At the ML-DFT-r2SCAN level, Sc2MgO4(130) [Cmcm] shows a VBM depth below vacuum of 5.30 eV.